ML estimates:

Ag₂BiGeSe₄ (space group Pmn2₁) by ML-r2SCAN+rVV10 -> C11 61 GPa
BaRu₂AsP (space group I4mm) by ML-r²SCAN -> C11 201 GPa
GaAu₂ (space group I4/mmm) by ML-r²SCAN -> C11 123 GPa
Bi3AsS3 (space group C2) by ML-r2SCAN+rVV10 -> C11 64 GPa
Cu2GaAlS4 (space group I-42m) by ML-r2SCAN+rVV10 and r2SCAN -> C11 120 GPa
GeAs₄Se₈ (space group F4̄3m) by ML-r2SCAN+rVV10 -> C11 50 GPa
ScNbS₄ (space group P2/m) by ML-r2SCAN+rVV10 -> C11 118 GPa
Ta3B2 (space group P4/mbm) by ML-r²SCAN -> C11 550 GPa
TaNb₃S₆ (space group R3̄) by ML-r²SCAN -> C11 186 GPa
Mg₅CrMn₆ (space group Immm) by ML-r²SCAN -> C11 102 GPa
Ti₄V₆ZnBi₂Pd₂ (space group P2₁/m) by ML-r²SCAN -> C11 171 GPa
Sr₃Er₁₄Cu₁₄W₂O₄₄ (space group Pna2₁) by ML-r2SCAN and HSE06 -> C11 240 GPa
Ba₁₂Sr₈Te₁₅Se₂S₃ (space group P2/c) by ML-r2SCAN+rVV10 -> C11 62 GPa
Lu₂Fe₂O₃S₂ (space group I4/mmm) by ML-r²SCAN -> C11 232 GPa
Ca₃MnRuO₇ (space group I4mm) by ML-r2SCAN+U -> C11 273 GPa
Y₂₁Zr₃Fe₁₂Si₂ (space group P3̄1m) by ML-r²SCAN -> C11 107 GPa
Y₃ZnW₃C₆ (space group Cmcm) by ML-r²SCAN -> C11 389 GPa
Y3Sn3AgPd2 (space group P-42m) by ML-r²SCAN -> C11 135 GPa
SrCa₃Al₂NiPd₃ (space group C2/c) by ML-r²SCAN -> C11 79 GPa
Ru₅Te (space group Cmmm) by ML-r²SCAN -> C11 411 GPa
BaFe2Pb3Br3F9 (space group R3m) by ML-r2SCAN+U -> C11 74 GPa
Sc4Rh2Zn3 (space group P2/m) by ML-r²SCAN -> C11 143 GPa
Ba₇Ti₃NbBi₁₄O₄₂ (space group P3m1) by ML-r²SCAN -> C11 161 GPa
LaFe₂Bi₂ (space group I4/mmm) by ML-r²SCAN -> C11 99 GPa
Mg₁₄CrCu (space group P6̄m2) by ML-r²SCAN -> C11 81 GPa
Si4As8Se7S21 (space group P31m) by ML-r2SCAN+rVV10 -> C11 49 GPa
Hf₄Zr₂₈Sc₂₁Nb₃ (space group Immm) by ML-r²SCAN -> C11 130 GPa
SrPd3Ge (space group Imma) by ML-r²SCAN -> C11 133 GPa
FeMg₂(PO₄)₃ (space group P1̄) by ML-r2SCAN+U -> C11 132 GPa
Y₆Nb₂₃Rh (space group Fm3̄m) by ML-r²SCAN -> C11 182 GPa
MgGe₂ (space group R3̄m) by ML-r²SCAN -> C11 119 GPa
CaMg₂PN (space group P4/mmm) by ML-r²SCAN -> C11 197 GPa